compound & theory & remark & valence offset (film less substrate) [eV] \\
\hline
NiFe2O4(100) [spinel (110)] covered by Pb2O3(10-1) & ML-r2SCAN+rVV10 with HSE06 band edges & - & -0.37 \\
AlInN2(100) [wurtzite (11-20)] covered by Er2O2Se(0001) & ML-r2SCAN+rVV10 with HSE06 band edges & 4f levels left out & 0.64 \\
Sr2ZnN2(001) covered by SrN2O6(110) & ML-r2SCAN+rVV10 with HSE06 band edges & - & -4.97 \\
Cu2O(111) covered by Ba2ZnAs2(110), coincidence cell 2 & ML-r2SCAN+rVV10 with HSE06 band edges & - & 1.02 \\